Rh(001) in contact with IrSi(011) was studied in ML-r²SCAN+rVV10 (remark: this method failed a lab check), where its work of separation equals 4.45 J/m².

Within ML-r2SCAN, a (210) slab of Ca$_8$Pb$_7$CS$_7$O$_{17}$ (space group I$\bar{4}$) is found to have a surface energy of 0.49 J/m2.

a-Si$_{0.91}$Ta$_{0.09}$O$_{0.939}$N$_{0.738}$ was studied in ML-r2SCAN (remark: a learned potential made the glass), where its static dielectric constant equals 6.89.

ordered ZnSe$_{0.5}$Te$_{0.5}$ (space group P1) was studied in ML-r2SCAN, where its static permittivity equals 10.3.

Within ML-r²SCAN+rVV10, KMoPS5 (space group C2/m) is found to have a mean electron mass of 3.8 m_e.

single-layer MoSSe (Se side down) on a HfTe$_2$ electrode was studied in ML-r²SCAN+rVV10, where its unrelaxed work of separation equals 0.26 J/m².

Ba migration by the vacancy mechanism in BaSe (space group Fm-3m) (charge: 2, path: the easiest) was studied in ML-r²SCAN+rVV10 on a learned potential's paths, where its migration barrier equals 1.78 eV.

ScPt3 on Si(001), with segregated Pd was studied in ML-r²SCAN with HSE06 band edges (remark: this method failed a lab check), where its electron barrier equals 0.59 eV.

a-Ge$_{36}$Te$_{12}$Se$_{27}$S$_{25}$ was studied in ML-r²SCAN+rVV10 (remark: a learned potential made the glass), where its density equals 4.03 g/cm³.

Within ML-r2SCAN, a dilute Te solute in Ru (space group P63/mmc) is found to have a heat of solution from its element of 1.91 eV.

Within ML-r2SCAN, an Ag$_3$Pt/a-SiO$_2$ gate stack (remark: a learned potential made the glass) is found to have a unrelaxed work of separation of 0.24 J/m².

Within ML-r²SCAN+rVV10, amorphous 75.4Al$_2$O$_3$·24.6HfO$_2$ (remark: a learned potential made the glass) is found to have a Young's modulus of 161 GPa.